Task: estimate the ML-r2SCAN result for TlCO3 (#99).
Answer: electron band mass 0.7 m_e